# Estimates from a network trained on simulations

formula	symmetry	method	E_b (electron polaron) [meV]
Ga3FeO6	R-3, no. 148	ML-r²SCAN	296